According to ML-HSE06 + SOC, InAsP (P content 93.75%)/InGaAs (In content 50%), coherently strained to (001)-oriented GaAs (remark: this method failed a lab check) has an electron barrier from the first layer into the second of -0.17 eV. According to ML-HSE06 + SOC, In0.6875Al0.25Ga0.0625P/CdSe0.6875Te0.3125 on InP(001) (remark: this method failed a lab check) has an electron barrier from the first layer into the second of -0.52 eV. At the ML-HSE06 + SOC level, Ge/In₀.₆₈₇₅Ga₀.₃₁₂₅As₀.₁₈₇₅P₀.₈₁₂₅, coherently strained to (001)-oriented Si₀.₃₇₅Ge₀.₆₂₅ (remark: this method failed a lab check) shows an electron barrier from the first layer into the second of -0.13 eV. At the ML-HSE06 + SOC level, GaAsP (P content 68.75%)/Zn₀.₃₁₂₅Cd₀.₆₈₇₅S₀.₉₃₇₅Se₀.₀₆₂₅, coherently strained to (001)-oriented GaAs₀.₅P₀.₅ (remark: this method failed a lab check) shows an electron barrier from the first layer into the second of -0.74 eV.